Machine-learning estimates, not calculations

When OsB$_2$ (210) (ruthenium diboride type) covered by Pb (001) is calculated with ML-r²SCAN+rVV10 (remark: this method has passed no lab check, and failed one on pairs that react), the W$_{sep}$ is 1.54 J m⁻².

When Fm-3m Au(111) on Fd-3m LaRh2(100) is calculated with ML-r²SCAN+rVV10, the W$_{sep}$ is 2.83 J m⁻².

When a film of Immm Sr$_2$PdO$_3$ (001) on F-43m InP (111)B is calculated with ML-r²SCAN+rVV10, the W$_{sep}$ is 0.85 J m⁻².

We ran ML-r²SCAN+rVV10 on a film of Cmcm ScGe (111) on I4$_1$/a CaMoO$_4$ (001) (remark: this method failed a lab check: work of separation) and found that its W$_{sep}$ is 1.12 J m⁻².